Estimates, from a fitted model

ML-estimated lattice thermal conductivity [W m⁻¹ K⁻¹]
Al₀.₅₆In₀.₄₄Te₂Cu is 4.26
SiBiSe₃ is 1.28
Ta₀.₈₁Ru₀.₄Co₀.₆Sb (#216) is 2.56
ZrTeSe is 2.96
BaGa₂Au₂ (#14) is 1.69
EuCu₀.₉Mn₀.₁Sb is 1.96
Sr₀.₉₄Fe₃.₉Sb₁₂.₀₈Ru₀.₁ is 1.66
Ti₂Se₂P is 6.5
CeNiP₂ is 5.9
Sr₂Cd₇As₆ is 1.35
Nb₀.₈₅Co₀.₅Ni₀.₅Sb is 3.55
Fe₉Si₇ is 5.1
Cu₂CdSrTe₄ (#121) is 0.83
Ca₀.₉₇₀₂Eu₀.₀₀₉₈Fe₄Sb₁₂.₀₈ is 1.61
Ir₀.₆₇Se₁.₉₅S₀.₀₅ is 6.5
NiTi₂S₄ is 4.87
Ba₆YbGaCo₃S₁₂ is 0.99
Ta₀.₇₄₅₂N₀.₀₆₄₈NbSb is 4.59
AgGd0.8In0.2S2 is 0.76
AlSiTe₃ is 1.88
Pb₀.₃₉Sn₀.₆₁S is 0.69
Sc2Ag8Se7 is 0.377
SmTe₇GeBi₃ is 0.51
CsFe₂Si₂ is 3.80
Ca3AlAs3 is 1.92
Tb₂Ni₁₂As₇ is 2.59
InTe₀.₉₂Se₀.₀₈ is 1.01
Eu₀.₀₅Yb₀.₉₅Mg₂Bi₂ is 2.65
Er4AsS4 is 4.54
Rb₂Nd₂As₃ is 1.24
Rb₂SrGeSe₄ is 0.67
MnSb2Li (Im-3) is 2.34